# Approximate values from a learned model for possibly hypothetical materials (not simulated directly)

compound; space group; method; result
B1 Ca1 F1 N2 Sr1; R3m; ML-DFT (r2SCAN); stiffness coefficient c12 55 GPa
CuSnGaSe3; Cm; ML-DFT (r2SCAN); specific isochoric heat capacity c_v at T = 298 K 0.29 J g⁻¹ K⁻¹
Al12 Ho4 Ni1; Im-3m; ML-DFT (r2SCAN); ρ 5.5 g/cm3
Al7 F1 Fe3 O13; R3c; ML-r²SCAN+U; CB1–CB2 separation within the CBM spin channel 0.1 eV
La3NbO4S3; Pna21; ML-DFT (r2SCAN); E(VB) − E(VB−1) 0.00 eV
Ga1 Ho1 Rh1; P-62m; ML-DFT (r2SCAN); electronic density of states at the Fermi level N(E_F) 0.58 per eV per atom
zirconium silicate (110) on a NbRuSb(100) substrate, fit 2; -; ML-r²SCAN+rVV10 with HSE06 band edges; barrier height for electrons going from NbRuSb to ZrSiO4 1.1 eV
Ir4 Rh1 Y5; P4/mmm; ML-DFT (r2SCAN); E_coh per atom 6.3 eV per atom